Estimates, from a fitted model

Columns: ML-estimated formation enthalpy [eV/atom]; ML-estimated elastic modulus E [GPa]; ML-estimated linear thermal expansion coefficient [10⁻⁶/K]
C2 Cs1 Fe1 I9 = -0.19 13.4 28.6
P4 Se2 Si6 = -0.40 59 8.2
I3 N1 [P-6m2] = 0.35 13.8 39.8
Br20 Ge7 Rb6 = -1.20 16.2 33.1
Cu1 H6 O7 Se1 = -0.96 44.9 17.8
Na3PS3 [P213] = -1.07 32.7 31.0
C3 In4 = 0.56 131 10.3
Na7Cd3Cl13 = -1.83 26.5 29.6
Ag1 O2 = 0.08 86 12.6
PrSeI = -1.99 40.9 17.6
MnRu = -0.09 264 9.7
Au1 Co2 Si1 = -0.19 183 12.0
La0.5Y0.5N0.94 = -1.75 203 9.8
Be1 Cl4 Rb2 = -2.12 18.6 37.7
Ga2 W1 = -0.03 194 10.5
Bi9 In10 Li6 = -0.23 32.0 21.6